Compound  Symmetry  Method  Result
(10-2) ordered Hf0.5Zr0.5InAu2 surface  P2/c  ML-r2SCAN  adsorption energy of H by r2SCAN -0.30 eV
(101) ordered Ti0.5Zr0.5N surface  P4/mmm  ML-RPBE  adsorption energy of H by RPBE -0.26 eV